These calculated values have been blurred a little, so none is exact.

We consider a F-for-O substitution complexed with a Ti-for-Ga substitution in beta-Ga2O3, for which the approximate HSE06 hybrid DFT binding energy (positive if they attract) (F_O(+1) + Ti_Ga(0) → F_O–Ti_Ga(+1)) is 0.10 eV.
Turning to a Ti-for-Al substitution complexed with an Y-for-Al substitution in α-Al2O3 (#167), the approximate HSE06 hybrid DFT binding energy (positive if they attract) (Ti_Al(+1) + Y_Al(0) → Ti_Al–Y_Al(+1)) amounts to about -0.11 eV.
Modelling a Si-for-Hf substitution complexed with a Ta-for-Hf substitution in orthorhombic HfO2 (#29) with approximate r2SCAN meta-GGA, one finds that the binding energy (positive if they attract) (Si_Hf(-1) + Ta_Hf(0) → Si_Hf–Ta_Hf(-1)) is about 0.21 eV.
Using approximate HSE06 hybrid DFT, we find that the binding energy (positive if they attract) (Sb_Ge(+1) + Si_Ge(0) → Sb_Ge–Si_Ge(+1)) for a substitutional Sb dopant complexed with a substitutional Si dopant in α-Ge is about 0.2 eV.
In this work, the binding energy (positive if they attract) (Fermi level at mid-gap) for Al on Si's site next to La on Hf's site in HfSiO4 (I41/amd) (remark: Al_Si–La_Hf can rearrange into a lower defect) at the approximate HSE06 hybrid DFT level is about -0.33 eV.
The value we adopt for the approximate r2SCAN meta-GGA binding energy (positive if they attract) (C_O(0) + F_O(+1) → C_O–F_O(+1)) of C on O's site next to F on O's site in α-Al2O3 (R-3c) is 0.1 eV.
In the approximate HSE06 hybrid DFT description of an Al-for-La substitution complexed with the H interstitial in hexagonal La2O3, the binding energy (positive if they attract) (Al_La(0) + H_i(-1) → Al_La–H_i(-1)) is about 0.42 eV.
